ScRh3P2 (C2/m), (131) surface | ML-PBEsol | work function: 4.6 eV
MgCl2 (0001) (P-3m1)/MgGeAs2 (100) (I-42d) heterojunction | ML-r2SCAN+rVV10 with HSE06 band edges | valence offset (film less substrate): -4.1 eV
Cu11Ga(201) surface (Cmmm) | ML-r2SCAN | surface energy: 1.5 J/m²
Ta2Zn3W2 (C2/m) | ML-r2SCAN | shear modulus: 86 GPa
K(110) on Li-ended LiAlO2(101) (γ-LiAlO2 structure) | ML-r2SCAN+rVV10 with HSE06 band edges | electron barrier: 1.0 eV
Sc2AuB3 (Cmcm) | ML-r2SCAN | bulk modulus: 162 GPa
AlP/InxGa1−xAs (x = 0.75) heterostructure on a (001) GaAs substrate | ML-HSE06 with spin–orbit coupling (remark: this method failed a lab check) | electron barrier from the first layer into the second: -0.2 eV
Sb3AgMnSe7 (P63) | ML-r2SCAN | electronic permittivity: 12